ML-DFT (r2SCAN) gives NbPd2Zn3 [P4mm] an estimated band gap of 0.00 eV.
ML-DFT (r2SCAN) predicts that amorphous Sb41P13Se22S24 (at.%) (remark: a learned potential made the glass) has a dielectric constant κ (static) of 25.8.
ML-r²SCAN+rVV10 gives P-3m1 Sb2Te(0001) on P-3m1 MgBe2N2(0001) (remark: this method failed a lab check) a work of separation of 0.35 J m⁻².
ML-r²SCAN+rVV10 predicts that amorphous Fe95Ta5 oxynitride with 45% N (remark: a learned potential made the glass) has a density of 5.67 g/cc.
ML-DFT (r2SCAN) gives amorphous Ge34As40Te26 (at.%) (remark: a learned potential made the glass) a dielectric constant κ (static) of 22.7.
ML-r²SCAN+rVV10 with HSE06 band edges gives a rhombohedral RbHoSe2(10-14)/trigonal CaMg2N2(10-11) stack, coincidence cell 2 (remark: 4f levels left out) a valence band offset E_v(RbHoSe2) − E_v(CaMg2N2) of -0.60 eV.
ML-hybrid DFT (HSE06) gives S3H10Cl5Hg2N [P-1] an estimated band gap of 3.94 eV.
ML-DFT (r2SCAN) predicts that Nb2Fe5W4 [Pmm2] has a ħω_p of 2.73 eV.
ML-r²SCAN+U+rVV10 predicts that chromium(III) oxychloride [Pmmn] (remark: without LO-TO splitting) has a top zone-centre optical mode of 623 cm-1.
ML-r²SCAN with HSE06 band edges gives Pd5In3 on top of GaN(000-1) (remark: this method failed a lab check) an n-type Schottky barrier of 2.18 eV.
ML-DFT (r2SCAN) predicts that V(P)^{×} in K4GaC2P [P-6m2] (P-rich) has a defect formation energy of 2.88 eV.
ML-DFT (r2SCAN) predicts that Y3ZnCu2P4 [I4/m] has a formation energy from the elements of -1.11 eV/atom.
ML-r²SCAN+rVV10 predicts that the (310) surface plane of filled skutterudite BaIr4As12 has a vacuum work function of 4.39 eV.
ML-DFT (r2SCAN) predicts that Zr3Ni8Al [R3m] has a formation energy from the elements of -0.45 eV/atom.
ML-r²SCAN+rVV10 gives single-layer MoS2 supported on TiSe2 an unrelaxed work of separation W_sep of 0.28 J m⁻².
ML-r²SCAN with HSE06 band edges gives Ga(Sr) in SrZnGa2S5 [Pca21] (remark: further charges may be stable) a (0/-1) acceptor level above the valence band of 1.66 eV.
ML-r²SCAN+rVV10 with HSE06 band edges predicts that an orthorhombic PtF4(100)/M'-GdTaO4(001) stack (remark: 4f levels left out) has a valence band offset E_v(PtF4) − E_v(GdTaO4) of -0.16 eV.
ML-DFT (r2SCAN) gives RbMgAuS2 [Cmme] a high-frequency dielectric constant ε_∞ (r2SCAN) of 4.43.
ML-r²SCAN+rVV10 predicts that cubic CeO2(111) on fcc Co(111) (remark: this method failed a lab check) has a work of separation of 2.16 J m⁻².
ML-r²SCAN with HSE06 band edges predicts that N(O) in Li7TaO6 [R3] (in the growth that favours it most) (remark: further charges may be stable) has a formation energy with the Fermi level at midgap of 1.21 eV.
ML-r²SCAN with hybrid band edges predicts that amorphous Hf0.7Ga0.3O1.85 on GaN (remark: a learned potential made the glass; this method failed a lab check) has a conduction-edge offset (barrier for electrons) of 1.66 eV.
ML-r²SCAN+rVV10 gives R-3m NiCl2(0001) on R3m NiS(11-20) (remark: this method failed a lab check) a work of separation of 0.24 J m⁻².
ML-r²SCAN+rVV10 with HSE06 band edges gives P63/mmc SrCuAs(10-10) on P42/mnm MgF2(101) a valence band offset E_v(SrCuAs) − E_v(MgF2) of 7.04 eV.
ML-DFT (r2SCAN) predicts that Ra2LiLuO4 [Pm] has an electron effective mass m* of 0.52 m_e.